Estimated by a model fitted to DFT

## I4/mcm V5Si3(100) on Pnma Co2Si(001)
ML-estimated r²SCAN+rVV10 results
work per unit area to separate the interface into two free surfaces: 4.63 J/m2

## α-Pt₂Si(100) on top of fcc Rh(100)
ML-estimated r²SCAN+rVV10 results
work per unit area to separate the interface into two free surfaces: 3.91 J/m2

## hexagonal Ta₂AlC(0001) on top of tetragonal SnO₂(100)
ML-estimated r²SCAN+rVV10 results
remark: this method failed a lab check: work of separation
work per unit area to separate the interface into two free surfaces: 4.49 J/m2

## ε-GaSe(0001) on top of trigonal SrMg₂As₂(0001)
ML-estimated r²SCAN+rVV10 results
work per unit area to separate the interface into two free surfaces: 0.32 J/m2

## CrB-type TaB(010) on top of tetragonal WSi₂(101)
ML-estimated r²SCAN+rVV10 results
work per unit area to separate the interface into two free surfaces: 4.57 J/m2

## P4/mbm V3B2(110) on P4/mmm FePt(101)
ML-estimated r²SCAN+rVV10 results
work per unit area to separate the interface into two free surfaces: 4.82 J/m2

## tetragonal Na₂HgO₂(110) on top of rhombohedral RbHoS₂(112̄0)
ML-estimated r²SCAN+rVV10 results
work per unit area to separate the interface into two free surfaces: 0.53 J/m2

## P4/nmm Ta2Se(001) on P63/mmc TaS2(0001)
ML-estimated r²SCAN+rVV10 results
work per unit area to separate the interface into two free surfaces: 0.48 J/m2

## fluorite-structured SrF₂(111)/Al(111) interface
ML-estimated r²SCAN+rVV10 results
remark: this method failed a lab check: a work of adhesion's change between two substrates
reversible work per unit area to separate the interface into two free surfaces: 0.43 J/m2

## Ca(111) on ScN(001) (rock salt structure)
ML-estimated r²SCAN+rVV10 results
remark: this method failed its lab check
reversible work per unit area to separate the interface into two free surfaces: 0.96 J/m2

## hexagonal WC(112̄0) on top of cubic CuBr(110)
ML-estimated r²SCAN+rVV10 results
remark: this method failed a lab check: work of separation
work per unit area to separate the interface into two free surfaces: 1.69 J/m2

## orthorhombic BaAg₂(112) on top of cubic LaSe(100)
ML-estimated r²SCAN+rVV10 results
work per unit area to separate the interface into two free surfaces: 1 J/m2